Surrogate-model predictions

zinc-blende GaAs, C atom at an interstitial site beside Cu replacing a Ga atom | ML-predicted HSE06 | binding energy in the neutral charge state 1.54 eV
Hf0.5Zr0.5O2 in hafnia's polar orthorhombic form, with Hf and Zr in alternate (001) planes, substitutional Sc on the Zr site immediately neighbouring S substituting for O | surrogate HSE06 | pair binding energy (S_O(+4) + Sc_Zr(-1) → S_O–Sc_Zr(+3)) 1.32 eV
monoclinic HfO2 (space group P21/c), Ta on Hf's site next to W on Hf's site | ML-estimated HSE06 | binding energy of the -3 complex 0.18 eV
rutile SnO2, nearest-neighbor pair of a H_i interstitial and Si replacing an O atom | estimated HSE06 (remark: shallow levels aren't counted) | +3/+1 ionization level above the VBM 1.83 eV
wurtzite AlN (space group P63mc), Na at a site normally held by Al immediately neighbouring the As_N substitutional defect | surrogate HSE06 (remark: shallow levels aren't counted) | +1/0 thermodynamic level (from VBM) 1.73 eV
α-quartz SiO2 (space group P3221), complex of Zn on the Si sublattice and a single O interstitial at nearest-neighbour separation | estimated HSE06 | binding energy (positive if they attract) (Fermi level at mid-gap) 0.76 eV
cubic diamond (C), 1NN complex of substitutional B on the C site with the Te_C substitutional defect | surrogate HSE06 | binding energy (positive if they attract) (Fermi level at the valence band's top) 2.92 eV
diamond cubic Si (space group Fd-3m), one Cl atom in an interstitial position adjacent to the Bi_Si substitutional defect | ML-predicted HSE06 | neutral binding energy 0.58 eV
Ge-I, 1NN complex of interstitial C with Sn occupying one Ge site | ML-predicted HSE06 | binding energy evaluated at mid-gap 0.22 eV
β-Ga2O3, 1NN complex of the Li-on-Ga substitution with Mo at a site normally held by Ga | ML-HSE06 (remark: shallow levels aren't counted) | +1/0 thermodynamic level (from VBM) 1.95 eV
cubic ZnSe, B at a site normally held by Zn next to Ti substituting for Zn | ML-HSE06 (remark: shallow levels aren't counted) | transition level above valence band (+3/+2) 0.63 eV
Al2O3 (space group R-3c), +2 state of the Sn interstitial, corundum | ML-estimated r2SCAN | migration barrier 2.51 eV
In0.5Ga0.5As, with In and Ga in alternate (001) planes (the real alloy is mostly random), nearest-neighbour configuration of an empty Ga lattice site and Sn substituting for Ga | surrogate HSE06 (remark: shallow levels aren't counted) | transition level for -1/-2 relative to the VBM 0.32 eV
zinc-blende BAs, single As vacancy in the first coordination shell of Ge at a site normally held by B | ML-HSE06 | complex binding energy with E_F at the conduction band's bottom 2.37 eV
wurtzite GaN (space group P63mc), Sb at a site normally held by Ga as a nearest neighbour of Sn occupying one Ga site | ML-HSE06 | binding energy associated with Sb_Ga(+2) + Sn_Ga(+1) + e⁻ → Sb_Ga–Sn_Ga(+2) -0.56 eV
4H-SiC (space group P63mc), V_C-Co_i complex | ML-estimated HSE06 (remark: shallow levels aren't counted) | transition level above valence band (+3/+2) 0.38 eV